Rough figures, taken from calculations and perturbed at random

Task: estimate the approximate HSE06 result for the N monovacancy with Hf at a site normally held by Si as its nearest neighbour in β-Si3N4 (space group P63/m).
Answer: transition level for -1/-2 relative to the VBM 4.78 eV

Task: estimate the approximate HSE06 result for C on O's site next to F on O's site in α-Al2O3 (remark: C_O–F_O(+5) may not be converged; C_O–F_O(+4) may not be converged; the host may rearrange around C_O–F_O(+5)).
Answer: location of ε(+5/+4) above the valence band edge 0.84 eV